Estimates from a network trained on simulations for possibly hypothetical materials (not simulated directly)

Calculations on I4/mmm WSi2(001) on Fd-3m Ge(100) with ML-r2SCAN+rVV10 (remark: this method failed a lab check) yield a work of separation of 2.2 J/m².

With ML-r2SCAN+rVV10, we obtain for cubic CaS(100) deposited on monoclinic Cu₂SnS₃(010) (remark: this method failed a lab check) a work of separation of 0.6 J/m².

With ML-r2SCAN+rVV10, we obtain for cubic MgAl₂O₄(100) deposited on orthorhombic Sr₂Ta₂O₇(010), coincidence cell 2 (remark: this method failed a lab check) a work of separation of 1.6 J/m².

Calculations on I4/mmm Sr2ZnN2(001) on I4/mmm TiGa3(001) with ML-r2SCAN+rVV10 (remark: this method failed a lab check) yield a work of separation of 1.5 J/m².

Calculations on tetragonal CoPt(001) deposited on cubic LiAlSi(110) with ML-r2SCAN+rVV10 (remark: this method failed a lab check) yield a work of separation of 3.4 J/m².

Calculations on cubic Au(100) deposited on orthorhombic TlAgTe(101) with ML-r2SCAN+rVV10 (remark: this method failed a lab check) yield a work of separation of 1.3 J/m².

With ML-r2SCAN+rVV10, we obtain for Fd-3m C(100) on Cm ScAl3N4(010) [wurtzite (11-20)] (remark: this method failed a lab check) a work of separation of 3.9 J/m².

Calculations on P3112 V6C5(0001) on Pm-3m Ca3BiN(110) with ML-r2SCAN+rVV10 (remark: this method failed a lab check) yield a work of separation of 1.2 J/m².

Calculations on tetragonal TiAl₃(101) deposited on orthorhombic SrIn₂O₄(100) with ML-r2SCAN+rVV10 (remark: this method failed a lab check) yield a work of separation of 3.1 J/m².

With ML-r2SCAN+rVV10, we obtain for cubic YPd₃(100) deposited on monoclinic Lu₂WO₆(001) (remark: this method failed a lab check) a work of separation of 2.1 J/m².

Calculations on P-62m Pd2Si(10-10) on Fm-3m Li2S(110) with ML-r2SCAN+rVV10 (remark: this method failed a lab check) yield a work of separation of 0.9 J/m².

Calculations on Fm-3m ScN(100) on Fm-3m SrTe(100) with ML-r2SCAN+rVV10 (remark: this method failed a lab check) yield a work of separation of 0.5 J/m².

With ML-r2SCAN+rVV10, we obtain for W(111) (Pm3̄n) deposited on monoclinic Zn₂V₂O₇(110) (remark: this method failed a lab check) a work of separation of 3.0 J/m².

Calculations on orthorhombic FeB(001) deposited on monoclinic Y₂SiO₅(111̄) with ML-r2SCAN+rVV10 (remark: this method failed a lab check) yield a work of separation of 1.4 J/m².

Calculations on cubic Al(100) deposited on rhombohedral Ba₂NF(101̄4) with ML-r2SCAN+rVV10 (remark: this method failed a lab check) yield a work of separation of 1.4 J/m².

Calculations on P-6m2 TaN(11-20) on R3c BiAlO3(11-20) with ML-r2SCAN+rVV10 (remark: this method failed a lab check) yield a work of separation of 3.6 J/m².

With ML-r2SCAN+rVV10, we obtain for trigonal Nd₂O₂Se(0001) deposited on orthorhombic NiSi(111) (remark: this method failed a lab check) a work of separation of 1.7 J/m².

With ML-r2SCAN+rVV10, we obtain for Fm-3m Ag(100) on Imma SiB3(110), fit 2 (remark: this method failed a lab check) a work of separation of 2.0 J/m².

With ML-r2SCAN+rVV10, we obtain for P6/mmm HfB2(0001) on Pnma TiB(101) (remark: this method failed a lab check) a work of separation of 6.1 J/m².

With ML-r2SCAN+rVV10, we obtain for orthorhombic YF₃(101) deposited on orthorhombic Cu₂CdSiS₄(110) (remark: this method failed a lab check) a work of separation of 0.4 J/m².

With ML-r2SCAN+rVV10, we obtain for rhombohedral MoB₂(101̄1) deposited on cubic Ag(100) (remark: this method failed a lab check) a work of separation of 2.6 J/m².

Calculations on tetragonal Mo₅Si₃(100) deposited on hexagonal AuSn(101̄1) with ML-r2SCAN+rVV10 (remark: this method failed a lab check) yield a work of separation of 2.9 J/m².

With ML-r2SCAN+rVV10, we obtain for cubic Au(111) deposited on cubic InP(110) (remark: this method failed a lab check) a work of separation of 1.4 J/m².

With ML-r2SCAN+rVV10, we obtain for tetragonal PrSF(001) deposited on TiIr(110) (Pm3̄m) (remark: this method failed a lab check) a work of separation of 1.8 J/m².